# Neural-network predictions for possibly hypothetical materials

[ML-r2SCAN+rVV10] amorphous Al–Sb–Te (25 at.% Al, 8 at.% Sb and 67 at.% Te) (remark: a learned potential made the glass): density = 5.1 g/cm^3
[ML-r2SCAN+rVV10] amorphous Si42P29B18La11 oxynitride with 42% N (remark: a learned potential made the glass): density = 3.1 g/cm^3